Surrogate-model predictions

- α-GaN, Cr interstitial defect neighboring a F interstitial defect: ML-estimated HSE06 hybrid DFT (remark: shallow levels aren't counted) E(0/+) - E_VBM 2.17 eV